Q: What does ML-DFT (r2SCAN) give for Fe₁₆Nb₈Sc₂Hf₉La [Pm, no. 6]?
A: The magnetisation is 0.003 T.

Q: What does ML-DFT (r2SCAN) give for SrPtGeSn₂ [I4mm, no. 107]?
A: The elastic constant (C33) is 123 GPa.